Approximate values from a learned model (not calculations):

formula; space group; system; theory; remark; result
MnAg7 intermetallic; I4/mmm; (114) facet; an ML model of the study of adsorption in HSE06 (starting from r2SCAN's structures); -; adsorption energy of H by HSE06 0.01 eV
amorphous ZnO-SiO2-Ga2O3 (molar ratio 68.1:22:9.9); -; -; ML-r2SCAN+rVV10; a learned potential made the glass; Young's modulus 87 GPa
Mn2Rh6Ir intermetallic; C2/m; -; ML-r2SCAN meta-GGA; -; plasma frequency 3.31 eV
Na2BeGeAs2; P3m1; Na-site vacancy (VNa), at the allowed chemical potentials that minimize its formation energy; ML-r2SCAN+rVV10 with HSE06 band edges; further charges may be stable; formation energy with Fermi level in mid gap -0.05 eV